Estimates, from a fitted model

Columns: ML-estimated fundamental band gap [electronvolts]; ML-estimated compression modulus [GPa]; ML-estimated formation energy [eV/atom]
ErLiAs₂S₆, 2.15 35 -0.89
Cd0.15Mn0.85Te, 1.78 36 -0.52
Pb₄I₂Se₆O₂₁ [No. 43], 3.90 35 -0.95
V₄Se₃S₄, 0.42 55 -0.94
Cu₀.₈₉₂Ga₅.₅₀₃Se₇.₅₆₅O₀.₀₄, 1.90 48 -0.73
Zn₀.₉In₂Hg₀.₁Te₄, 1.36 31 -0.45
SrO₀.₀₆Te₀.₉₄, 3.51 39 -1.99
CsSnCl₀.₈₄Br₂.₁₆, 2.05 18 -1.43
CaGa0.8Al0.2InSe4, 2.51 35 -1.15
ZnSi₂AgAsS₇, 2.38 32 -0.60
EuMnPS, 0.82 54 -1.41
In₈S₂.₄₂Te₁₂.₅₈, 1.08 25 -0.37
Pr0.2Gd0.8AsO4 [C2/c], 5.40 130 -2.67
Gd₀.₈Sc₁.₂Se₃ [No. 63], 1.18 68 -1.98
Cr₁.₉₆Rh₀.₀₄TeO₆, 2.43 200 -1.86
WAlNaO₅, 3.74 90 -2.60
SrPN₂, 3.77 110 -1.16
RbZrTe₄Bi, 0.49 22 -0.79
MoNd₃O₆Cl₃, 3.13 100 -3.03
TaCu₃S₃.₄O₀.₆, 2.68 47 -0.79
BiFe0.99Ni0.01O3, 2.26 100 -1.47
Sc₂ZrS₅, 1.70 71 -2.05
Al₃B₄AsO₁₃, 6.01 140 -2.77
CuCr1.27Ti0.73Se4, 0.38 71 -0.80
ZnEr₂Se₄, 1.89 63 -1.73
Li0.98Zn0.1Ge1.9In0.02N3, 3.73 140 -0.50
ClInSb₂Se₄, 1.37 29 -0.47
NiTiGd₂O₆, 2.68 170 -3.18
NiBi2O4 [P4/ncc], 2.36 64 -1.27
Bi₃Zn₃YAs₃P₃, 0.44 56 -0.31
KI3 [Pnma], 1.77 7.4 -0.84
SrScCuS₂.₉₇Se₀.₀₃, 2.18 67 -1.85